Read every value below as a machine-learned estimate of what the stated method would give, not as a calculation or measurement. Some random noise has been added.

The value we adopt for the ML-estimated r2SCAN+rVV10 relaxed work of adhesion of a layer of Bi(0001) on a substrate of NiGe(011) (MnP structure) with C at a dose of 1.3e15 cm^-2 sandwiched between them (remark: this method has passed no lab check, and failed one on pairs that react) is 0.52 J/m².
Estimated film-substrate work of separation (including relaxation, with the impurity remaining on the surface where it is more stable) for O-ended delafossite-type PdCoO2(0001) covered first with 2.4 atoms/nm² of B and then with Rh(001) (remark: this method has passed no lab check, and failed one on pairs that react) (ML-estimated r2SCAN+rVV10): 3.0 J/m².
Applied to a single Al interstitial immediately neighbouring one Cu atom in place of a host Ge atom in germanium, ML-estimated HSE06 gives the neutral-state binding energy as about 1.9 eV.
For reference, the ML-estimated r2SCAN interfacial segregation energy (energy at the preferred interface site, taking the semiconductor interior as zero) for one Ni atom in an interstitial position at the Ge(001) face beneath a layer of Hf5Si3 (remark: an idealized interface) is about -1.6 eV.
The pair binding energy (energy of the isolated neutral defects minus that of the neutral pair) obtained with ML-estimated HSE06 for Fe at a site normally held by Cd directly beside F substituting for Te in CdTe is 0.5 eV.
System: the 1NN complex of one Cr atom in an interstitial position with vanadium at an interstitial site in bulk hexagonal BN; functional: ML-estimated HSE06; pairing energy (isolated neutral defects minus neutral pair, positive if bound): 1.8 eV.
In the case of the nearest-neighbour configuration of Pd substituting for Sn and Au on the Sn sublattice in rutile SnO2, the pair binding energy (energy of the isolated neutral defects minus that of the neutral pair) from ML-estimated HSE06 is 0.8 eV.
When the Br_S substitutional defect paired with a single Fe atom replacing Zn at nearest-neighbour distance in ZnS (remark: all defects neutral) is treated with ML-estimated HSE06, the pairwise binding energy is about 0.9 eV.
Method: ML-estimated HSE06; property: neutral complex binding energy; structure: a complex of Sr at a site normally held by Si and a single Sr atom replacing Si at nearest-neighbour separation in Si; value: 2.0 eV.
If you need the energy of segregation (dopant at the optimal interface site minus dopant in the semiconductor) for one Ni atom in an interstitial position at the plane of contact between amorphous Al0.6Nd0.4O1.5 and Si(001) (remark: an idealized interface; a learned potential made the glass), ML-estimated r2SCAN gives -0.12 eV.
Estimated interstitial-to-cluster binding energy for a single W interstitial trapped by a cluster of one Zn substituted next to a vacancy in Si (remark: all defects neutral) (ML-estimated HSE06): 2.7 eV.
ML-estimated HSE06 predicts the incremental interstitial binding energy for the Cu interstitial added to a vacancy decorated with one Si on adjacent substitutional sites in germanium (remark: all defects neutral) to be about 4.0 eV.
Estimated dopant segregation energy (positive if the dopant prefers the semiconductor interior to every interface site) for one Ag atom in an interstitial position at the junction of amorphous TiO2 and Si(001) (remark: an idealized interface; a learned potential made the glass) (ML-estimated r2SCAN): -1.1 eV.
Note that the ML-estimated HSE06 pair binding energy (energy of the isolated neutral defects minus that of the neutral pair) for a single Li interstitial with substitutional P on the Ge site as its nearest neighbour in Ge (Fd-3m) is 0.4 eV.
